Surrogate-model predictions

1. rock-salt KI (100)/cubic Cu₃NbSe₄ (100) interface: ML-predicted r²SCAN+rVV10 work of separation 0.49 J m-2